| Crystal | Theory | Remark | Energy of formation [eV atom⁻¹] |
|---|---|---|---|
| glassy C66H19Si15 (density 2.495 g/cm³) | ML-r2SCAN+rVV10 | a learned potential made the glass | 0.38 |
| glassy Al0.64Ca0.36O0.99N0.22 | ML-r2SCAN+rVV10 | a learned potential made the glass | -2.90 |
| amorphous Ge20As7S53Te20 | ML-r2SCAN+rVV10 | a learned potential made the glass | -0.14 |
| non-crystalline Ni74Si8B13P5 (at.%) | ML-DFT-r2SCAN | a learned potential made the glass | -0.22 |
| glassy SiO2-HfO2-TiO2 (molar ratio 52:27:21) | ML-r2SCAN+rVV10 | a learned potential made the glass | -3.22 |
| glassy HfO2–Y2O3 (69.3 mol% HfO2, 30.7 mol% Y2O3) | ML-r2SCAN+rVV10 | a learned potential made the glass | -3.77 |
| glassy In2O3–Ta2O5 (93 mol% In2O3, 7 mol% Ta2O5) | ML-r2SCAN+rVV10 | a learned potential made the glass | -1.90 |
| glassy SiO2–GeO2–Ta2O5 (73.9 mol% SiO2, 17.4 mol% GeO2, 8.7 mol% Ta2O5) | ML-r2SCAN+rVV10 | a learned potential made the glass | -2.78 |
| amorphous In79Si11W6Mg4 oxide | ML-r2SCAN+rVV10 | a learned potential made the glass | -2.01 |
| glassy C85H7Si8 (density 2.895 g/cm³) | ML-r2SCAN+rVV10 | a learned potential made the glass | 0.56 |
| amorphous Ba40N24H36 at 2.405 g/cm³ | ML-r2SCAN+rVV10 | a learned potential made the glass | -0.77 |
| glassy Al2O3–ZnO–SnO2–Ga2O3 (20 mol% Al2O3, 37.3 mol% ZnO, 29.3 mol% SnO2, 13.3 mol% Ga2O3) | ML-r2SCAN+rVV10 | a learned potential made the glass | -2.19 |